Estimates, from a fitted model

# ML-estimated fundamental gap [electron-volts]; ML-estimated formation enthalpy per atom [eV atom⁻¹]; ML-estimated tensile modulus [GPa]; ML-estimated bulk modulus B [GPa]; ML-estimated average atomic volume [Å³]
Li2Ca3C3O9F2 = 6.93 -2.65 78 66 11.7
Rb2PtN2 = 1.18 -0.21 39.9 32.8 23
ScAgS2 = 2.07 -1.43 71 69 19.9
SiO = 2.97 -2.12 84 39.4 15.6
H10MnNa2Rb = 3.48 -0.14 32.6 20.8 12.0
Fe0.14Co0.86O = 2.86 -1.33 168 174 9.9
CdTiSn2S5 = 1.20 -0.82 51 39.4 23
La2Br3Sb [I41/a] = 1.48 -1.98 46.3 39.9 33
Tl2Si(AsS3)2 = 2.10 -0.42 29.0 21.4 25
O12Pd2V5 = 1.21 -2.08 101 87 12.0
CsHfCuS3 = 1.62 -1.47 62 41.6 23
Mn0.16TePb0.84 = 0.45 -0.37 52 37.6 32
Mo0.8S2W0.2 = 1.97 -0.96 99 54 17.7
Y2CN2O2 = 4.76 -2.37 84 124 14.0
K3LiTa0.04P1.96O7 = 6.87 -2.60 49.0 35.3 14.7
Rb2MnSe1.88Te0.12 = 2.63 -1.25 24.4 22.3 34